Calculated results with some random noise added

Substitutional N on the O sublattice next to Ta on the Hf site in HfO2 (Pca21) was studied in approximate HSE06, where its transition level above valence band (+1/0) equals 1.59 eV.